Estimates for ideal, clean interfaces

Formula  Method  Remark  Work of separation [J/m²]
IrGe(001) grown on YB4(100)  estimated r²SCAN+rVV10  -  2.67
bcc W(110) grown on Lu2SiO5(20-1)  estimated r²SCAN+rVV10  this method failed a lab check: work of separation  1.8
P-3m1 Ag2BaS2(0001) on Pnma NdRhO3(001)  estimated r²SCAN+rVV10  -  0.96
Pbcm PbO(100) on I41/a BaWO4(101)  estimated r²SCAN+rVV10  -  0.44
fcc Co(100) grown on Ta2C(0001)  estimated r²SCAN+rVV10  -  5.29
CuS2(100) grown on Pb2O3(10-1)  estimated r²SCAN+rVV10  this method failed a lab check: work of separation  0.55
LaRu2(110) grown on TiSi2(021) (Cmcm)  estimated r²SCAN+rVV10  -  4.13
MoC(10−11) (tungsten carbide type) with a La(111) overlayer  estimated r²SCAN+rVV10  this method has passed no lab check, and failed one on pairs that react  3.03
NdHg(111) grown on Pa(110)  estimated r²SCAN+rVV10  -  2.62
YPt3(110) grown on CaCN2(11-20)  estimated r²SCAN+rVV10  this method failed a lab check: work of separation  1.55
Ag(100) grown on NbIr(101)  estimated r²SCAN+rVV10  -  2.73
Cs2S3(110) grown on NdOCl(001)  estimated r²SCAN+rVV10  -  0.19
HfGeO4(001) (scheelite type) with a Cu(001) overlayer  estimated r²SCAN+rVV10  this method failed a lab check: a work of adhesion's change between two substrates  1.05
Bi(0001) grown on Ru7B3(10-10)  estimated r²SCAN+rVV10  -  2.09
YIr2(100) grown on Pd2Si(10-10)  estimated r²SCAN+rVV10  -  3.47
Bi(0001) grown on Hf2Ge(112)  estimated r²SCAN+rVV10  -  1.89
Re(10-11) grown on LaGa2(10-12)  estimated r²SCAN+rVV10  -  3.36
NbC(110) (rock salt type) with a K(110) overlayer  estimated r²SCAN+rVV10  this method has passed no lab check, and failed one on pairs that react  1.15
RhSi(110) grown on Pd(111)  estimated r²SCAN+rVV10  -  3.87
Ga2AsP(100) [zincblende (110)] grown on Cu3VSe4(110)  estimated r²SCAN+rVV10  -  0.92
Pt(110) grown on TaN(10-11) (P-6m2)  estimated r²SCAN+rVV10  -  5.32
Cmcm CrB(010) on R-3m AgInO2(01-12)  estimated r²SCAN+rVV10  this method failed a lab check: work of separation  2.29
TiPtGe(110) grown on AlInP2(100) [zincblende (110)]  estimated r²SCAN+rVV10  -  2.58
P63/mmc Nd(0001) on Pnma Ir2Si(001)  estimated r²SCAN+rVV10  -  3.96